Within ML-r²SCAN, Ga₄CdTe₄O (Cmcm) is found to have a vibrational contribution to the free energy at 200 K of -4 meV atom⁻¹.
Within ML-r²SCAN, Pd₃In (Pm3̄m) is found to have a vibrational contribution to the free energy at 200 K of -7 meV atom⁻¹.
Within ML-r²SCAN, NbNa₃O₄ (P2/c) is found to have a vibrational contribution to the free energy at 200 K of 49 meV atom⁻¹.
CoFe₃Ca₂Ge₄ (R3̄m) was studied in ML-r²SCAN, where its vibrational contribution to the free energy at 200 K equals 12 meV atom⁻¹.
Mn₃K₄Cs₈Br₁₈ (R3c) was studied in ML-r2SCAN+U+rVV10, where its vibrational contribution to the free energy at 200 K equals -32 meV atom⁻¹.
C₆H₁₂NiN₈O₄ (P1̄) was studied in ML-r2SCAN+rVV10, where its vibrational contribution to the free energy at 200 K equals 194 meV atom⁻¹.
MnBi₂SrO₆ (R3) was studied in ML-r2SCAN+U, where its vibrational contribution to the free energy at 200 K equals 37 meV atom⁻¹.
Within ML-r2SCAN+rVV10, NbK₃Te₄ (Pnma) is found to have a vibrational contribution to the free energy at 200 K of -25 meV atom⁻¹.
Zr3Cr2Ni14SnSb4 (I-42d) was studied in ML-r²SCAN, where its vibrational contribution to the free energy at 200 K equals 11 meV atom⁻¹.
Within ML-r²SCAN, AgCa₂O₂Cl (R3̄m) is found to have a vibrational contribution to the free energy at 200 K of 26 meV atom⁻¹.
thiospinel Rh₂NiS₄ was studied in ML-r²SCAN, where its vibrational contribution to the free energy at 200 K equals 31 meV atom⁻¹.
AlAgS₂ (Pna2₁) was studied in ML-r²SCAN, where its vibrational contribution to the free energy at 200 K equals 19 meV atom⁻¹.
Cu₃GeO₅ (P2₁) was studied in ML-r²SCAN, where its vibrational contribution to the free energy at 200 K equals 54 meV atom⁻¹.
Mg₄LaSr₃ (P4/mmm) was studied in ML-r²SCAN, where its vibrational contribution to the free energy at 200 K equals -13 meV atom⁻¹.
Within ML-r2SCAN+U, Y2MgVO6 (P21/c) is found to have a vibrational contribution to the free energy at 200 K of 59 meV atom⁻¹.
Within ML-r²SCAN, EuCoAsBr (P4/nmm) is found to have a vibrational contribution to the free energy at 200 K of -4 meV atom⁻¹.